Machine-learning estimates, not calculations

crystal; method; remark; work of separation [J/m²]
W (100) (Im-3m) on a K3OI (110) (Pm-3m) substrate; ML-predicted r2SCAN+rVV10; this method failed a lab check: work of separation; 0.37
Re (0001)/CaCO3 (10−14) (calcite structure); ML-predicted r2SCAN+rVV10; this method failed a lab check: a work of adhesion's change between two substrates; 0.97
TaB (010) (Cmcm) on a Tc (10-10) (P6_3/mmc) substrate; ML-predicted r2SCAN+rVV10; -; 5.61
PaAs2 (001) (P4/nmm) on a CdS (110) (F-43m) substrate; ML-predicted r2SCAN+rVV10; this method failed a lab check: work of separation; 0.99
NbAs2 (001) (C2/m) on a MgPdF6 (01-12) (R-3) substrate; ML-predicted r2SCAN+rVV10; this method failed a lab check: work of separation; 4.68
AuZn (110) (Pm-3m) on a CsO (011) (Immm) substrate; ML-predicted r2SCAN+rVV10; this method failed a lab check: work of separation; 0.51
Co (0001) (P6_3/mmc) on a LuIr2 (100) (Fd-3m) substrate; ML-predicted r2SCAN+rVV10; -; 3.62
SrCaSi (100) (Pnma) on a Sn2S3 (001) (Pnma) substrate; ML-predicted r2SCAN+rVV10; -; 1.86
AuSn4 (010) (Ccce) on a BaAu2O4 (100) (I4_1/a) substrate; ML-predicted r2SCAN+rVV10; this method failed a lab check: work of separation; 2.09
Bi (01-12) (R-3m) on an YCu5 (0001) (P6/mmm) substrate; ML-predicted r2SCAN+rVV10; -; 1.97
HfRu (110) (Pm-3m) on a TiO2 (100) (P4_2/mnm) substrate; ML-predicted r2SCAN+rVV10; this method failed a lab check: work of separation; 2.12
Mo3B2 (110) (P4/mbm) on a KHoS2 (10-14) (R-3m) substrate; ML-predicted r2SCAN+rVV10; this method failed a lab check: work of separation; 1.76
LaH2 (111) (Fm-3m) on a Cr2AlC (0001) (P6_3/mmc) substrate; ML-predicted r2SCAN+rVV10; -; 2.34
ZrPtGe (001) (Pnma) on a RuAl (100) (Pm-3m) substrate; ML-predicted r2SCAN+rVV10; -; 4.48
Pa-3 PdAs2(100) on Fd-3m Fe3O4(100); ML-predicted r2SCAN+rVV10; -; 1.61
R32 Ni3S2(10-11) on I41md NbAs(103); ML-predicted r2SCAN+rVV10; -; 1.29
PbTiO3 (100) (P4mm) on a SrZn2As2 (10-11) (P-3m1) substrate; ML-predicted r2SCAN+rVV10; -; 1.22
ZrIr3 (100) (Pm-3m) on a Pb (110) (Fm-3m) substrate; ML-predicted r2SCAN+rVV10; -; 3.08
Fe (110)/TiN (110) (rock salt structure); ML-predicted r2SCAN+rVV10; this method has passed no lab check, and failed one on pairs that react; 3.59
Pm-3n Mo3Ge(100) on P4/mbm KAlF4(001); ML-predicted r2SCAN+rVV10; this method failed a lab check: work of separation; 0.47
Ni2Ge (001) (Pnma) on an IrO2 (110) (P4_2/mnm) substrate; ML-predicted r2SCAN+rVV10; -; 2.79
Pt (111)/Li3PO4 (010) (lithiophosphate structure); ML-predicted r2SCAN+rVV10; this method failed a lab check: a work of adhesion's change between two substrates; 0.75
BAs (110) (F-43m) on a TeO3 (01-12) (R-3c) substrate; ML-predicted r2SCAN+rVV10; -; 3.31
F-43m ZnTe(100) on Pm-3m TlBr(100); ML-predicted r2SCAN+rVV10; -; 0.31
NiCl2 (0001) (R-3m) on a LuVO4 (100) (I4_1/amd) substrate; ML-predicted r2SCAN+rVV10; -; 0.31
NiS (11-20) (R3m) on a LuPd (100) (Pm-3m) substrate; ML-predicted r2SCAN+rVV10; -; 3.84
TiSb2 (101) (I4/mcm) on a Ba2ZrO4 (110) (I4/mmm) substrate; ML-predicted r2SCAN+rVV10; this method failed a lab check: work of separation; 1.15
NiTiO3 (0001) (R-3) on a K2S (111) (Fm-3m) substrate; ML-predicted r2SCAN+rVV10; -; 1.56
Al (111) (Fm-3m) on a HfS3 (001) (P2_1/m) substrate; ML-predicted r2SCAN+rVV10; this method failed a lab check: work of separation; 0.68
I4/mcm Cr5B3(001) on Fm-3m ScS(100); ML-predicted r2SCAN+rVV10; -; 3.1
Ti2GaN (10-10) (P6_3/mmc) on a BaPd (010) (Cmcm) substrate; ML-predicted r2SCAN+rVV10; -; 1.13
MoN (10-10) (P6_3mc) on a CoB (210) (Pnma) substrate; ML-predicted r2SCAN+rVV10; -; 3.42